{"formula": "C2H2O4Ba", "sg": "P212121", "xc": "ML-r²SCAN+rVV10", "vibrational free energy (50 K) [meV/atom]": 146}